These calculated values have been blurred a little, so none is exact

[approximate HSE06] hafnium dioxide (Pca2₁, no. 29), (Zr_Hf–Hᵢ) defect complex: association energy (energy cost of separating the pair) for Zr_Hf (q = 0) + Hᵢ (q = -1) → (Zr_Hf-Hᵢ) (q = -1) = -0.29 eV